# Output of a DFT surrogate for real and hypothetical materials (not calculations)

With ML-r²SCAN+rVV10 on a learned potential's paths, we obtain for selenium interstitial migration in AlInSeS2 [#169] (ion charge: 2, path: the easiest) an activation barrier for hopping of 0.54 eV.